Estimated by a model fitted to DFT

At the ML-estimated r2SCAN+rVV10 level, the β-Co(111)/hexagonal FeSn(202̄1) interface shows a work of separation of 3.16 J/m².
At the ML-estimated r2SCAN+rVV10 level, Fm-3m InTe(110) on F-43m ScNiSb(110) (remark: this method failed a lab check: work of separation) shows a work of separation of 1.89 J/m².